compound  symmetry  system  method  remark  result
Mo4Y2LiNaO16  C2/c, no. 15  neutral Mo vacancy, Mo-rich chemical potentials  ML-r²SCAN  -  formation energy E_f 11.6 eV
junction between AlGaSb (Al content 56.25%) and AlAsSb (Sb content 75%), (001) orientation, at the in-plane lattice constant of Al0.5625Ga0.4375Sb  -  -  ML-HSE06 with spin–orbit coupling  this method failed a lab check  VBO (Al0.5625Ga0.4375Sb − AlAs0.25Sb0.75) 0.3 eV
AuSc6Se5  C2/m  -  ML-r²SCAN  -  bulk resistivity at room temperature 66 μΩ cm
tetragonal YSi2(001)/tetragonal SrS2(001) interface, coincidence cell 3  -  -  ML-r2SCAN+rVV10  this method failed a lab check  work per unit area to separate the interface into two free surfaces 1.9 J/m2
Ga2AgY  P4/mmm, no. 123  -  ML-r²SCAN  -  predicted band-gap energy 0.0 eV
Rb2ZnH4  Pnma  Al on Zn's site  ML-DD-RSH-CAM  further charges may be stable  (1+/0) CTL above the VBM 5.3 eV
CrTm3C3  Cmcm, no. 63  migration of the C vacancy, path: the easiest  ML-r2SCAN on a learned potential's paths  -  activation energy for migration 2.6 eV
Cu2RaRb2Cs3As3  P-1, no. 2  temperature: 300  ML-r²SCAN  -  r2SCAN-BTE orientationally averaged lattice thermal conductivity at 300 K in the isotopically pure limit 0.4 W m⁻¹ K⁻¹